Surrogate-model predictions for possibly hypothetical materials (not calculations).

We ran an ML model of the study of a defect (r2SCAN, against HSE06's band edges) on Cu_La in La₂BeGeO₆ (C2) (remark: further charges may be stable) and found that its defect formation energy E_f (E_F at midgap, most favorable chemical potentials) is 1.5 eV.

We ran ML-r2SCAN+rVV10 with HSE06 band edges on Pm on Mg's site in MgHg2S3 (Imm2) (in the growth that favours it most) (remark: further charges may be stable) and found that its defect formation energy at mid-gap is 0.6 eV.

We ran an ML model of the study of a defect (r2SCAN, against HSE06's band edges) on O vacancy in Ti3GeO8 (I-42m) (remark: further charges may be stable) and found that its defect formation energy E_f (E_F at midgap, most favorable chemical potentials) is -0.3 eV.

We ran an ML model of the study of a defect (r2SCAN, against HSE06's band edges) on As_Si in silicon carbide (P6₃mc) (remark: further charges may be stable) and found that its defect formation energy E_f (E_F at midgap, most favorable chemical potentials) is 1.6 eV.